Machine-learning estimates, not calculations

[estimated HSE06] α-quartz silicon dioxide (P3221, No. 154), complex of interstitial oxygen and interstitial potassium (O_{i}–K_{i}): binding energy (positive if they attract) (between neutral defects) = 5.04 eV
[ML-estimated HSE06] monoclinic gallia, complex of a substitutional selenium impurity at the oxygen site and a substitutional lithium impurity at the gallium site (Se_{O}–Li_{Ga}): binding energy (positive if they attract) (Li_Ga(-2) + Se_O(0) → Li_Ga–Se_O(-2)) = 0.39 eV
[ML-estimated HSE06] o-hafnium dioxide (Pca21, No. 29), complex of interstitial manganese and a substitutional phosphorus impurity at the hafnium site (Mn_{i}–P_{Hf}): binding energy (positive if they attract) (P_Hf(-1) + Mn_i(0) → P_Hf–Mn_i(-1)) = 1.49 eV
[ML-estimated HSE06] wurtzite GaN (P63mc), As on N's site next to Lu on Ga's site: binding energy (positive if they attract) (As_N(+1) + Lu_Ga(0) → As_N–Lu_Ga(+1)) = -0.15 eV
[ML-estimated HSE06] ordered Hf0.5Zr0.5O2 (Pc, No. 7), complex of a substitutional tungsten impurity at the zirconium site and a substitutional lithium impurity at the zirconium site (W_{Zr}–Li_{Zr}), long-range-ordered alloy: binding energy (positive if they attract) (Li_Zr(-1) + W_Zr(+2) → Li_Zr–W_Zr(+1)) = 0.71 eV
[ML-predicted HSE06] monoclinic zirconium oxide, complex of a substitutional tungsten impurity at the zirconium site and a substitutional phosphorus impurity at the oxygen site (W_{Zr}–P_{O}): binding energy (positive if they attract) (P_O(-1) + W_Zr(+2) → P_O–W_Zr(+1)) = 1.52 eV
[surrogate HSE06] zinc-blende gallium(III) arsenide, complex of a substitutional tantalum impurity at the gallium site and an arsenic antisite on the gallium site (Ta_{Ga}–As_{Ga}): binding energy (positive if they attract) (As_Ga(+1) + Ta_Ga(+1) → As_Ga–Ta_Ga(+2)) = 0.12 eV
[ML-HSE06] α-aluminium oxide (R-3c, No. 167), complex of a substitutional sodium impurity at the aluminum site and a substitutional carbon impurity at the aluminum site (Na_{Al}–C_{Al}): binding energy (positive if they attract) (C_Al(-3) + Na_Al(-2) + 2 e⁻ → C_Al–Na_Al(-7)) = -0.74 eV
[estimated HSE06] wurtzite zinc(II) oxide (P63mc, No. 186), complex of an oxygen vacancy and a substitutional rhenium impurity at the zinc site (V_{O}–Re_{Zn}): binding energy (positive if they attract) (Fermi level at the valence band's top) = -2.5 eV
[surrogate HSE06] 4H-silicon carbide (P63mc, No. 186), complex of a substitutional gold impurity at the carbon site and a substitutional arsenic impurity at the silicon site (Au_{C}–As_{Si}): binding energy (positive if they attract) (As_Si(+1) + Au_C(-1) → As_Si–Au_C(0)) = 1.35 eV
[ML-predicted HSE06] cubic indium(III) phosphide (F-43m, No. 216), complex of interstitial fluorine and a substitutional lutetium impurity at the indium site (F_{i}–Lu_{In}): binding energy (positive if they attract) (between neutral defects) = 0.39 eV
[estimated HSE06] wurtzite AlN (P63mc), C on N's site next to interstitial Mn: binding energy (positive if they attract) (C_N(0) + Mn_i(+2) → C_N–Mn_i(+2)) = 2.3 eV